Surrogate-model predictions

With ML-predicted HSE06, we obtain for the nearest-neighbour pair of one As atom in place of a host Te atom and the Al-on-Cd substitution in zinc-blende CdTe a binding energy (attraction positive) for Al_Cd(+1) + As_Te(-1) → Al_Cd–As_Te(0) of 0.59 eV.
Calculations on interstitial vanadium diffusion in wurtzite beryllia (neutral charge state) with ML-estimated HSE06 yield a migration barrier of 1.2 eV.
With surrogate HSE06, we obtain for a complex of As replacing an O atom and interstitial F in monoclinic ZrO2 (remark: shallow levels aren't counted) a +4/+2 charge-state transition energy above the VBM of 1.99 eV.
Calculations on the +1 state of interstitial Re atoms in InGaAs2 (ordered zinc-blende) with ML-estimated r2SCAN yield a migration energy of 0.89 eV.
With ML-HSE06, we obtain for W replacing an In atom paired with a Cl atom at an interstitial site in bixbyite In2O3 (remark: shallow levels aren't counted) a +4/+3 charge-state transition energy above the VBM of 2.12 eV.
Calculations on a complex of potassium in place of one hafnium atom and a copper interstitial in m-HfO2 with ML-HSE06 (remark: shallow levels aren't counted) yield a position of the -1/-2 level above the VBM of 3.12 eV.
With estimated HSE06, we obtain for the nearest-neighbour configuration of the Ta-on-Ga substitution and a single O atom replacing As in zinc-blende GaAs (remark: shallow levels aren't counted) a transition level above valence band (+1/0) of 0.99 eV.
With surrogate HSE06, we obtain for the Re_Si-Y_Si complex in α-quartz SiO2 (remark: shallow levels aren't counted) a (+2/+1) level measured from the valence band maximum of 1.7 eV.
Calculations on interstitial H beside Ca at a B site in h-BN (P63/mmc) with ML-estimated HSE06 yield a charge-neutral pair binding energy of 5.26 eV.
Calculations on the interstitial Co atom in charge state +2 in MgO (rock-salt) with ML-estimated r2SCAN yield an activation energy for migration of 0.58 eV.
Calculations on S atom at an interstitial site [+2] in SiGe (ordered zinc-blende) with ML-r2SCAN yield a migration barrier of 1.52 eV.
Calculations on vacancy-mediated nitrogen diffusion in SiC (F-43m) (3C, on C's site, paired with a vacancy of C, charge -2) with surrogate r2SCAN yield a migration barrier of 3.84 eV.
Calculations on a complex of a single Ag atom replacing Ga and a single S atom replacing O at nearest-neighbour separation in beta-Ga2O3 with ML-predicted HSE06 yield a binding energy (positive if they attract) (Ag_Ga(-2) + S_O(0) → Ag_Ga–S_O(-2)) of 0.44 eV.
Calculations on interstitial vanadium (V, which isn't a vacancy) next to interstitial vanadium (V, which isn't a vacancy) in rutile GeO2 (P42/mnm) with ML-predicted HSE yield an association energy for vanadiumᵢ[0] + vanadiumᵢ[+1] -> (vanadiumᵢ–vanadiumᵢ)[+1] (energy cost of separating the pair) of 1.73 eV.
With ML-HSE06, we obtain for the As_Ge-Au_Ge pair in germanium a binding energy of the pair in charge state -1 of 0.89 eV.
Calculations on an aluminum atom occupying a zinc site next to interstitial zinc in wurtzite ZnO with estimated HSE06 (remark: shallow levels aren't counted) yield a position of the +3/+1 level above the VBM of 2.34 eV.